To the reader: each result here is what a machine-learned model estimates the named functional would give, not a calculation or measurement. Some random noise has been added.

In the case of the Ti2Pd/Si(110) heterointerface hosting an interstitial Zn atom (remark: an idealized interface), the solute segregation energy (energy with the dopant at its preferred interface site less that with it in the semiconductor) from ML-estimated r2SCAN is about -2.5 eV.
For the segregation energy per dopant atom of an interstitial vanadium atom at the buried interface of Mo-covered Si(110) (remark: an idealized interface), ML-estimated r2SCAN yields -2.35 eV.
Question: For the ScRh/Si(001) heterointerface hosting Mg on the Si sublattice (remark: an idealized interface), what is the dopant segregation energy in ML-estimated r2SCAN? Answer: -2.7 eV.
Based on ML-estimated r2SCAN, the dopant segregation energy (best interface site relative to the semiconductor interior, negative if the interface is preferred) for the Y5Ge3/Si(001) heterointerface hosting an extra Ni atom between lattice sites (remark: an idealized interface) is estimated at -1.4 eV.
The solute segregation energy (energy with the dopant at its preferred interface site less that with it in the semiconductor) for one Mo atom in an interstitial position sitting between the W film and the Ge(001) surface (remark: an idealized interface), according to ML-estimated r2SCAN, is about -2.73 eV.
ML-estimated r2SCAN | one Sc atom in an interstitial position at the interface of Ge(110) with an overlayer of Hf3Ge2 (remark: an idealized interface) | best-site segregation energy (interface minus semiconductor interior) | -3.0 eV
Checked the ML-estimated r2SCAN energy of segregation (dopant at the optimal interface site minus dopant in the semiconductor) for interstitial S at the junction of TiPdGe (relaxed from COD 8102974) and SiGe(001) (remark: an idealized interface) and got -3.1 eV.
Result for an interface between ScAs and Ge(111) containing an extra S atom between lattice sites (remark: an idealized interface), ML-estimated r2SCAN level, segregation energy (energy change on moving the dopant from inside the semiconductor to its most stable interface site): about -2.3 eV.
For a single Sn atom replacing Si where SrGe meets Si(110) (remark: an idealized interface), the interfacial dopant segregation energy expected from ML-estimated r2SCAN is -0.5 eV.
As for one Ga atom in place of a host Si atom at the TiB/Si(001) interface (remark: an idealized interface), the interfacial segregation energy (energy at the preferred interface site, taking the semiconductor interior as zero) with ML-estimated r2SCAN comes out at -0.96 eV.
Entry for one N atom in an interstitial position sitting between the Y3Si5 (AlB2 type with ordered vacancies) film and the Ge(111) surface (remark: an idealized interface): ML-estimated r2SCAN segregation energy (energy change on moving the dopant from inside the semiconductor to its most stable interface site) = about -3.9 eV.
If you need the energy of segregation (dopant at the optimal interface site minus dopant in the semiconductor) for an extra Co atom between lattice sites at the interface of Lu (hcp) on Si(111) (remark: an idealized interface), ML-estimated r2SCAN gives about -2.8 eV.
Density functional theory with ML-estimated r2SCAN puts the dopant segregation energy (best interface site relative to the semiconductor interior, negative if the interface is preferred) for an extra Sc atom between lattice sites at the buried interface of CoAl (CsCl type)-covered Si(001) (remark: an idealized interface) at about -2.9 eV.
Method: ML-estimated r2SCAN; property: dopant segregation energy (best interface site relative to the semiconductor interior, negative if the interface is preferred); structure: Sn at a site normally held by Ge where ScRu meets Ge(001) (remark: an idealized interface); value: -0.4 eV.
Result for the Nb interstitial at the interface between Pt2Sn3 (relaxed from COD 1522860) and Si(111) (remark: an idealized interface), ML-estimated r2SCAN level, segregation energy per atom (most stable interface position minus a position inside the semiconductor): -2.40 eV.
Here the bulk-to-interface transfer energy (dopant energy at the best interface site minus that in the semiconductor) for the Nb_i defect at the interface between ZrGe and Si(001) (remark: an idealized interface) is given by ML-estimated r2SCAN as -2.9 eV.
ML-estimated r2SCAN | the CaAl2 (relaxed from COD 1010450)/Si(111) heterointerface hosting the B_i defect (remark: an idealized interface) | interface segregation energy (lowest-energy interface site minus semiconductor bulk site) | about -2.32 eV
For reference, the ML-estimated r2SCAN dopant segregation energy (positive if the dopant prefers the semiconductor interior to every interface site) for the In-on-Si substitution placed at the amorphous Al0.5Ca0.5O0.91N0.23-on-Si3Ge(001) interface (remark: an idealized interface; a learned potential made the glass) is -0.18 eV.
